Machine-learning estimates, not calculations

Compound	Method	Remark	Work of separation [J/m²]
Tl(0001)/MoO2(−101) stack	ML-estimated r2SCAN+rVV10	this method has passed no lab check, and failed one on pairs that react	0.67
tetragonal SnO(001)/orthorhombic InPO4(011) stack	ML-estimated r2SCAN+rVV10	-	0.62
monoclinic Nb2Se(100)/cubic SrMg(110) stack	ML-estimated r2SCAN+rVV10	-	1.37
tetragonal TaRu(101)/orthorhombic PtGe2(101) stack	ML-estimated r2SCAN+rVV10	-	3.57